Q: What does ML-r²SCAN+rVV10 give for Y$_8$S$_9$ (R$\bar{3}$m)?
A: The transverse contraction ratio is 0.266.

Task: estimate the ML-r2SCAN result for MgTc5 (P6/mmm).
Answer: predicted fundamental gap including spin–orbit effects 0.00 eV

Task: estimate the ML-r2SCAN result for La$_5$Ge$_2$Mg (I4/mcm).
Answer: V/N 31.3 A^3/atom

Q: What does ML-r²SCAN shifted to the HSE06 gap give for cuspidine-type Ga$_2$Pr$_4$O$_9$?
A: The 589 nm birefringence is 0.0185.